Machine-learning estimates, not calculations

| Compound | Method | Remark | Result |
|---|---|---|---|
| Pm-3m SmRh(100) on Fm-3m KCl(100) | ML-r2SCAN+rVV10 | this method failed a lab check: work of separation | work of interfacial separation 0.6 J m-2 |
| A15 Nb₃Te(111)/trigonal IrGe₄(0001) | ML-r2SCAN+rVV10 | - | work of interfacial separation 3.7 J m-2 |
| hexagonal Zn(0001)/antifluorite Ir₂P(100) | ML-r2SCAN+rVV10 | - | work of interfacial separation 3.6 J m-2 |
| cubic YPt₃(100)/tetragonal Ca₄As₂O(001) | ML-r2SCAN+rVV10 | this method failed a lab check: work of separation | work of interfacial separation 2 J m-2 |
| hexagonal Cr₂AlC(0001)/cubic Nb₃Al₂C(100) | ML-r2SCAN+rVV10 | - | work of interfacial separation 4.7 J m-2 |
| Pmmn TaNi3(001) on Fdd2 PtF4(100) | ML-r2SCAN+rVV10 | this method failed a lab check: work of separation | work of interfacial separation 2.4 J m-2 |
| cubic VN(100)/rock-salt HoAs(100) | ML-r2SCAN+rVV10 | - | work of interfacial separation 1.4 J m-2 |
| Fm-3m Rh2P(111) on P-31c Ti3O(0001) | ML-r2SCAN+rVV10 | - | work of interfacial separation 4.5 J m-2 |
| L12 CuAu₃(110)/rhombohedral BaNiF₆(112̄0) | ML-r2SCAN+rVV10 | this method failed a lab check: work of separation | work of interfacial separation 1.2 J m-2 |
| C49 ZrSi₂(021)/cubic NaCl(110) | ML-r2SCAN+rVV10 | this method failed a lab check: work of separation | work of interfacial separation 0.4 J m-2 |
| P4/nmm BaZrN2(001) on P63mc KSnAs(10-10) | ML-r2SCAN+rVV10 | - | work of interfacial separation 0.9 J m-2 |
| bcc W(111)/trigonal AgScSe₂(0001) | ML-r2SCAN+rVV10 | this method failed a lab check: work of separation | work of interfacial separation 2.1 J m-2 |
| orthorhombic InGaN₂(100) [wurtzite (11-20)]/cubic ZnAl₂O₄(100) | ML-r2SCAN+rVV10 | - | work of interfacial separation 3 J m-2 |
| cubic LaP(100)/α-Mg₃Sb₂(101̄1) | ML-r2SCAN+rVV10 | - | work of interfacial separation 1 J m-2 |
| CoAl(110) on In2O3(01−12) (corundum structure) | ML-r2SCAN+rVV10 | this method failed a lab check: a work of adhesion's change between two substrates | work of separation (WoS) 2.1 J m-2 |
| Fm-3m NiSi2(111) on Fm-3m RbCl(100) | ML-r2SCAN+rVV10 | this method failed a lab check: work of separation | work of interfacial separation 0.3 J m-2 |